At the ML-r2SCAN, quasi-harmonic to first order level, YNi2Au3 (space group P6/mmm) shows a r²SCAN orientation-averaged coefficient of linear thermal expansion at 300 K of 13.3 ×10⁻⁶ K⁻¹. At the ML-r2SCAN+rVV10 level, tetragonal Mg2Si3Se5Te3 (space group P-42m, No. 111) shows a modulus of elasticity in shear of 13.2 GPa.